{"compound": "RbDyO2", "space_group": "R-3m", "system": "Dy monovacancy (V_Dy), under the most favorable growth conditions for the defect", "method": "ML-r2SCAN with HSE06 band edges", "remark": "further charges may be stable", "formation energy with Fermi level at valence band top (charge +2) [eV]": 3.55}